To the reader: each result here is what a machine-learned model estimates the named functional would give, not a calculation or measurement. Some random noise has been added.

Next is a complex of the Fe interstitial and the F_Si substitutional defect at nearest-neighbour separation in SiGe (F-43m), where ML-estimated HSE06 puts the pair binding strength (energy by which the neutral pair lies below its separate neutral constituents) at about 1.85 eV.
Evaluating the pairwise binding energy for an interstitial Na atom next to Sn substituting for Si in Si (Fd-3m) (remark: all defects neutral) with ML-estimated HSE06 gives 0.3 eV.
Method: ML-estimated HSE06; property: pair binding energy (neutral charge states, negative if unbound); structure: Bi at a site normally held by Si directly beside a single Ta atom replacing Si in SiGe, ordered as zinc blende (the real alloy is random); value: 0.7 eV.
Note that the ML-estimated HSE06 incremental binding energy (separate cluster and interstitial minus the combined complex, all neutral) for one Na atom in an interstitial position held at a monovacancy with one In substituted in its first shell in Si (Fd-3m) is 1.8 eV.
The table lists the ML-estimated HSE06 binding energy for the Ag interstitial and the H_Ge substitutional defect in adjacent positions in the SiGe lattice (remark: all defects neutral) as 3.0 eV.
Using ML-estimated HSE06, we find that the attachment energy (one extra neutral interstitial joining a neutral cluster, positive if bound) for the Pt interstitial added to the vacancy-centred S2V cluster in Ge (Fd-3m) is 2.8 eV.
If you need the incremental binding energy (separate cluster and interstitial minus the combined complex, all neutral) for a dopant-vacancy complex of composition PV in Si (Fd-3m) with a single Mn interstitial attached, ML-estimated HSE06 gives about 3.37 eV.
Turning to Bi occupying one Ge site directly beside an extra B atom between lattice sites in SiGe (remark: all defects neutral), the ML-estimated HSE06 binding energy amounts to 0.58 eV.
Turning to a vacancy with two Mg and one Si on neighbouring lattice sites in Ge (remark: all defects neutral), the ML-estimated HSE06 total cluster binding energy amounts to 3.0 eV.
The entry for Zn at an interstitial site bound to a cluster of one Bi substituted next to a vacancy in silicon records the ML-estimated HSE06 incremental binding energy (separate cluster and interstitial minus the combined complex, all neutral) as 4.1 eV.
Note that the ML-estimated HSE06 interstitial detachment energy (cost of moving the added interstitial far from the cluster, all species neutral) for the S interstitial attached to a dopant-vacancy complex of composition MgV in Ge is 3.2 eV.
With ML-estimated HSE06, the neutral-pair binding energy (positive when the pair is more stable than its separate neutral parts) for a single Au interstitial with Cr at a site normally held by Ge as its nearest neighbour in SiGe, ordered as zinc blende (the real alloy is random) is about 1.6 eV.
As for the complex formed when one Zr atom in an interstitial position joins a vacancy with one In on neighbouring lattice sites in germanium (remark: all defects neutral), the binding energy of the added interstitial with ML-estimated HSE06 comes out at about 2.5 eV.
The ML-estimated HSE06 value of the pair binding energy (energy of the isolated neutral defects minus that of the neutral pair) for a pair of adjacent defects in silicon comprising Ru occupying one Si site and substitutional Sn is about 0.42 eV.
Our ML-estimated HSE06 estimate of the capture energy (drop in energy on adding one neutral interstitial to the neutral cluster) for interstitial Al held at the vacancy-centred Sn2V cluster in Ge is 4.3 eV.
Going by ML-estimated HSE06, the pairwise binding energy for a defect pair in SiGe with the Cr-on-Si substitution next to an interstitial C atom (remark: all defects neutral) should be 2.3 eV.
Density functional theory with ML-estimated HSE06 puts the defect binding energy (pair and separate parts all uncharged, positive means bound) for one Sr atom in place of a host Ge atom next to Zn substituting for Ge in germanium at 1.5 eV.
ML-estimated HSE06 binding energy of the added interstitial for the defect in germanium made by adding interstitial W to the dopant-decorated vacancy Mg2V (remark: all defects neutral): 2.4 eV.
